Machine-learning estimates for real and hypothetical materials

Formula, Space group, Method, Result
CoAl2Si, #14, ML-r²SCAN, bulk modulus 139 GPa
(0001)-oriented Cu2Ir7 surface, #162, an ML model of the study of adsorption in HSE06 (starting from r²SCAN's structures), adsorption energy of H by HSE06 -0.47 eV